# Learned estimates of DFT results for materials that may not exist

Ba2 Ir1 N1 Sn1 (P4/mmm, No. 123) was studied in ML-r2SCAN+rVV10, where its average interband ε₂ between 800 and 2500 nm equals 25. In5 Ni2 Sr1 (Immm, No. 71) was studied in ML-r²SCAN, where its Poisson's coefficient ν equals 0.27. Within ML-r2SCAN+U, C1 Cr1 O6 Ta1 (P42nm, No. 102) is found to have a vibrational contribution to the free energy at 600 K of 5 meV atom⁻¹. Within ML-r2SCAN+rVV10 shifted to the HSE06 gap, Cd3 S1 Se16 V1 Zn12 (R3m, No. 160) is found to have an estimated excess of the optical onset over the energy gap of 0.39 eV. Within ML-r²SCAN, Ca1 F6 O4 Zr3 (Fm-3m, No. 225) is found to have a highest polar longitudinal optical phonon frequency of 679 cm⁻¹. Au4 Cu7 Ga1 Sb1 Si1 (Cm, No. 8) was studied in ML-r²SCAN, where its lowest plasmon excitation energy equals 14 eV. Within ML-r2SCAN+rVV10 and r2SCAN, Al1 Ga1 S3 (Cmc21, No. 36) is found to have a piezoelectric stress coefficient e33 maximized over crystal orientation of 0.2 C/m². B4 Co1 F3 K1 O6 (P21/c, No. 14) was studied in ML-r2SCAN+U shifted to the HSE06 gap, where its long-wavelength refractive-index anisotropy equals 0.05.